Machine-learning estimates, not calculations

We ran estimated HSE06 on a nearest-neighbor pair of Te on the P site and substitutional Be on the In sublattice in zinc-blende InP and found that its binding energy evaluated at mid-gap is 0.64 eV.

When a complex of C substituting for O and a single Cl atom replacing O at nearest-neighbour separation in wurtzite ZnO (P63mc) is calculated with ML-predicted HSE06, the binding energy with pair and constituents neutral is 1.14 eV.

We ran surrogate HSE06 on a nearest-neighbor pair of interstitial copper and the germanium vacancy in zinc-blende SiGe (an ordered alloy) and found that its binding energy of the pair in charge state 0 is 1.73 eV.

We ran ML-HSE06 on the Be_Al-C_Al complex in α-Al2O3 and found that its binding energy (positive if they attract) (Be_Al(+1) + C_Al(+2) → Be_Al–C_Al(+3)) is 0.58 eV.

When a single Cl atom replacing N adjacent to one C atom in place of a host O atom in orthorhombic Si2N2O is calculated with ML-HSE06, the binding energy of the neutral pair is 3.6 eV.

When the first-neighbour pair formed by an extra Mn atom between lattice sites and the Ga_Ca substitutional defect in fluorite CaF2 is calculated with ML-estimated HSE06, the binding energy with pair and constituents neutral is 1.71 eV.

We ran ML-estimated HSE06 on a complex of F on the Te site and a Ga_Te substitution in zinc-blende CdTe and found that its defect-pair binding energy for F_Te(+1) + Ga_Te(0) → F_Te–Ga_Te(+1) is 0.42 eV.

When S on Se's site next to interstitial Ni in zinc-blende ZnSe is calculated with ML-estimated HSE06, the Fermi-level-dependent binding energy at the conduction band's bottom is 0.18 eV.